crystal  symmetry  system  theory  remark  result
Mg0.125Zn0.875O/In0.25Al0.3125Ga0.4375N heterojunction on a (0001) ZnO substrate  -  -  ML-HSE06 + spin-orbit coupling  this method failed a lab check  conduction-band edge of In0.25Al0.3125Ga0.4375N above that of Mg0.125Zn0.875O -0.1 eV
Sr2TiSn2GeO10  C2/c  -  ML-HSE06  -  predicted band gap 4.5 eV
Bi2TeSe6  R-3m  Se on Bi's site, in the growth that favours it most  ML-r²SCAN+rVV10 with HSE06 band edges  further charges may be stable  energy of defect formation with the Fermi level at the gap centre 0.6 eV
ScCoAl4  Cmcm  -  ML-r2SCAN  -  room-temperature resistivity 22 uOhm cm
Cr2CdTeO6  C2/c  -  ML-HSE06  -  εs 11
cesium cerium telluride Cs3CeTe3  Pnma  -  ML-r²SCAN+rVV10  -  bulk modulus B0 14 GPa
LiYF4 (112) (scheelite type) with a Zn (0001) overlayer  -  -  ML-r²SCAN+rVV10  this method failed a lab check  interface separation energy 0.3 J m-2
Sc9Ni3Rh3O5  I4/m  neutral Sc vacancy, Sc-rich  ML-r2SCAN  -  energy of formation 2.9 eV
CeThO4  P63mc  -  ML-r²SCAN+rVV10  -  hole eff. mass 2.1 m_0
strontium calcium tin oxide Sr2Ca3SnO7  Pnma  O_i  ML-HSE06  further charges may be stable  charge-state transition level (−/0) referenced to the VBM 2.6 eV
TaSiN2H  P1  -  ML-DD-r²SCANH with spin-orbit coupling  -  predicted band gap 1.0 eV
amorphous Si42B28Zn17Al13 oxide  -  -  ML-r2SCAN  a learned potential made the glass  total dielectric constant (electronic + ionic) 5.2
film of SrBi2O4 (100) on PbSe (111)  -  -  ML-r²SCAN+rVV10 with HSE06 band edges  -  valence-band edge of SrBi2O4 above that of PbSe -1.9 eV
SrRhO(BO3)  Pccn  -  ML-r2SCAN  -  εs 10
amorphous Ni48Zr36Mg16 oxide  -  -  ML-r²SCAN with HSE06's shift  a learned potential made the glass; this method failed a lab check  predicted Tauc-plot optical bandgap 4.7 eV
a-Sn0.74Ga0.13Zn0.13O1.8  -  -  ML-r²SCAN+rVV10  a learned potential made the glass  Young's modulus E 126 GPa
BaZn(BO3)F  P-6  Li on Zn's site  ML-r²SCAN with HSE06 band edges  further charges may be stable  charge-state transition level (−/0) referenced to the VBM 1.6 eV
Sc-Cu-Ga compound Sc6CuGa5  Cmmm  (221) surface plane  ML-RPBE  -  DFT (RPBE) adsorption energy for H* -0.9 eV
BeSnO3  Pm-3m  -  ML-r²SCAN, quasi-harmonic to first order  -  mean linear thermal expansion coefficient at 300 K from r2SCAN 7 10⁻⁶/K
Sc2GaSi  P21  -  ML-r2SCAN  -  bulk modulus B0 93 GPa
a-Zr0.61Ge0.39O2  -  -  ML-r2SCAN  a learned potential made the glass  total dielectric constant (electronic + ionic) 16
amorphous scandium silicon tantalum oxynitride (Si/(Sc+Si+Ta) = 0.46, Ta/(Sc+Si+Ta) = 0.07, N/(N+O) = 0.27)  -  -  ML-r2SCAN  a learned potential made the glass  E_form -2.7 eV/atom
Tl2Sb2O(PO4)2  P1  -  ML-r2SCAN  -  hole eff. mass 2.1 m_0
Fe9W12(OH)2S24I4Cl12(0001) surface  P3  -  ML-r2SCAN  -  surface energy per unit area 0.0 J m-2
GeS monolayer on a PdTe2 electrode  -  -  ML-r²SCAN+rVV10  -  unrelaxed W_sep 0.3 J m-2
RbSeCN  Pnma  V_C  ML-DD-RSH-CAM  further charges may be stable  charge-state transition level (−/0) referenced to the VBM 4.2 eV
amorphous In81C14H5 at 2.222 g/cm³  -  -  ML-r²SCAN+rVV10  a learned potential made the glass  E_form 0.1 eV/atom
Ca7Au(O2)8  P1  -  ML-PBEsol  -  bulk modulus B0 90 GPa
Ti9Se2 (010) on a MoSi2 (001) substrate  -  -  ML-r²SCAN+rVV10  this method failed a lab check  work of separation per unit area 2.8 J m-2
amorphous Al61Mo30Ba9 oxynitride with 25% N  -  -  ML-r²SCAN+rVV10  a learned potential made the glass  Young's modulus E 118 GPa
silver gold scandium oxide AgAu3Sc4O8  R-3m  -  ML-r2SCAN  -  ΔEf -2.5 eV/atom
La-Ni-Cu compound La5Ni2Cu  I4/mcm  (301) surface plane  ML-r2SCAN  -  surface energy per unit area 0.8 J m-2